1. tetragonal Sn3Pt4Zr3 in I-4m2: ML-r2SCAN meta-GGA bulk modulus 149 GPa
2. monoclinic TiPt3Na4O8 in C2/m, fluorine replacing oxygen (F_{O}): ML-r2SCAN with HSE06 band edges (remark: further charges may be stable) (+/0) thermodynamic transition level above the valence band edge 1.12 eV